Task: estimate the ML model of the study of a defect (r2SCAN, against HSE06's band edges, with one trapped carrier's self-interaction removed) result for interstitial H in MgFeSe2 (P3m1) (remark: further charges may be stable).
Answer: defect formation energy E_f (E_F at midgap, most favorable chemical potentials) 1.5 eV

Q: What does ML-r2SCAN with HSE06 band edges give for a Li-on-In antisite defect (Li_{In}) in LiScIn4S8 (R3m) (in the growth that favours it most) (remark: further charges may be stable)?
A: The formation energy ΔE_f with the Fermi level at the center of the bandgap is 1.4 eV.

Task: estimate the ML-r2SCAN with HSE06 band edges result for C replacing O (C_{O}) in RbZn2(HPO4)(PO4) (P-1) (in the growth that favours it most) (remark: further charges may be stable).
Answer: formation energy ΔE_f with the Fermi level at the center of the bandgap 5.3 eV

Q: What does ML-r2SCAN with HSE06 band edges give for Ag on Sr's site in Sr4AgAuO6 (Cmcm) (in the growth that favours it most) (remark: further charges may be stable)?
A: The formation energy ΔE_f with the Fermi level at the center of the bandgap is 0.9 eV.

Task: estimate the ML-r2SCAN with HSE06 band edges result for Co on Ta's site in TbTaO4 (C2/c) (in the growth that favours it most) (remark: further charges may be stable).
Answer: formation energy ΔE_f with the Fermi level at the center of the bandgap 0.6 eV

Q: What does ML-r2SCAN with HSE06 band edges give for N on O's site in SrAg2SiO4 (P-1) (in the growth that favours it most) (remark: further charges may be stable)?
A: The formation energy ΔE_f with the Fermi level at the center of the bandgap is 4.4 eV.

Q: What does an ML model of the study of a defect (r2SCAN+rVV10, against HSE06's band edges) give for Se replacing P (Se_{P}) in AgP15 (P-1) (remark: further charges may be stable)?
A: The defect formation energy E_f (E_F at midgap, most favorable chemical potentials) is 0.7 eV.

Q: What does ML-r2SCAN+rVV10 with HSE06 band edges give for Co replacing K (Co_{K}) in K2Sc2HfS6 (C2/m) (in the growth that favours it most) (remark: further charges may be stable)?
A: The formation energy ΔE_f with the Fermi level at the center of the bandgap is 1.4 eV.

Task: estimate the ML model of the study of a defect (r2SCAN, against HSE06's band edges, with one trapped carrier's self-interaction removed) result for Zn in an interstitial position (Zn_{i}) in La3YO6 (R-3) (remark: further charges may be stable).
Answer: defect formation energy E_f (E_F at midgap, most favorable chemical potentials) 1.2 eV

Task: estimate the ML model of the study of a defect (r2SCAN+rVV10, against HSE06's band edges) result for interstitial H in CdIn4As4S (R3m) (remark: further charges may be stable).
Answer: defect formation energy E_f (E_F at midgap, most favorable chemical potentials) 1.2 eV

Q: What does ML-r2SCAN+rVV10 with HSE06 band edges give for S vacancy in Na2CuPS4 (I-4) (in the growth that favours it most) (remark: further charges may be stable)?
A: The formation energy ΔE_f with the Fermi level at the center of the bandgap is 1.3 eV.

Q: What does ML-r2SCAN with HSE06 band edges give for interstitial N in KLi2BN2 (I4/mmm) (in the growth that favours it most) (remark: further charges may be stable)?
A: The formation energy ΔE_f with the Fermi level at the center of the bandgap is 3.7 eV.

Q: What does an ML model of the study of a defect (r2SCAN+rVV10, against HSE06's band edges) give for Br replacing S (Br_{S}) in Y2S3 (R-3c) (remark: further charges may be stable)?
A: The defect formation energy E_f (E_F at midgap, most favorable chemical potentials) is -0.5 eV.

Task: estimate the ML-r2SCAN with HSE06 band edges result for Cl in an interstitial position (Cl_{i}) in Sr2SnO4 (I4/mmm) (in the growth that favours it most) (remark: further charges may be stable).
Answer: formation energy ΔE_f with the Fermi level at the center of the bandgap 3.4 eV

Task: estimate the ML-r2SCAN with HSE06 band edges result for a Np-on-Cu antisite defect (Np_{Cu}) in Np2Tl2CuAgS6 (C2/c) (in the growth that favours it most) (remark: further charges may be stable).
Answer: formation energy ΔE_f with the Fermi level at the center of the bandgap 1.8 eV

Task: estimate the ML-r2SCAN with HSE06 band edges result for N replacing O (N_{O}) in Al2SiO5 (Pnma) (in the growth that favours it most) (remark: further charges may be stable).
Answer: formation energy ΔE_f with the Fermi level at the center of the bandgap 1.9 eV

Task: estimate the ML-r2SCAN with HSE06 band edges result for a N self-interstitial (N_{i}) in CaSi7N10 (Pc) (in the growth that favours it most) (remark: further charges may be stable).
Answer: formation energy ΔE_f with the Fermi level at the center of the bandgap 4.0 eV

Q: What does ML-r2SCAN with HSE06 band edges give for a Ga self-interstitial (Ga_{i}) in HoGa31O48 (P1) (in the growth that favours it most) (remark: further charges may be stable)?
A: The formation energy ΔE_f with the Fermi level at the center of the bandgap is -0.3 eV.

Q: What does an ML model of the study of a defect (r2SCAN+rVV10, against HSE06's band edges) give for Ga on Ge's site in GeAs2Se4 (R-3m) (remark: further charges may be stable)?
A: The defect formation energy E_f (E_F at midgap, most favorable chemical potentials) is 0.2 eV.

Q: What does ML-r2SCAN+rVV10 with HSE06 band edges give for Mg on Sb's site in SrMg2Sb2 (P-3m1) (in the growth that favours it most) (remark: further charges may be stable)?
A: The formation energy ΔE_f with the Fermi level at the center of the bandgap is 2.2 eV.

Task: estimate the ML-r2SCAN with HSE06 band edges result for the P vacancy (V_{P}) in Al2AsP (P-4m2) (in the growth that favours it most) (remark: further charges may be stable).
Answer: formation energy ΔE_f with the Fermi level at the center of the bandgap 2.6 eV

Task: estimate the ML model of the study of a defect (r2SCAN, against HSE06's band edges) result for Co on Hf's site in HfTa2ON4 (Cmcm) (remark: further charges may be stable).
Answer: defect formation energy E_f (E_F at midgap, most favorable chemical potentials) 3.9 eV

Task: estimate the ML model of the study of a defect (r2SCAN, against HSE06's band edges) result for Sb replacing Se (Sb_{Se}) in Na2Se (Pnma) (remark: further charges may be stable).
Answer: defect formation energy E_f (E_F at midgap, most favorable chemical potentials) 0.9 eV

Q: What does ML-r2SCAN+rVV10 with HSE06 band edges give for the Ba vacancy (V_{Ba}) in Ba4TeSeS2 (I-42m) (in the growth that favours it most) (remark: further charges may be stable)?
A: The formation energy ΔE_f with the Fermi level at the center of the bandgap is 1.5 eV.